Estimated by a model fitted to DFT

ML-estimated HSE06 run on polar orthorhombic HfO2, N_O-Re_Hf complex (remark: shallow levels aren't counted) finished: position of the -4/-5 level above the VBM = 5.74 eV
ML-estimated HSE06 run on 4H-SiC, B_Si-In_Si pair (remark: shallow levels aren't counted) finished: E(-1/-2) − E_VBM = 1.15 eV
ML-HSE06 run on alpha-Al2O3, Li_Al-Co_i complex (remark: shallow levels aren't counted) finished: transition level above valence band (+2/+1) = 0.59 eV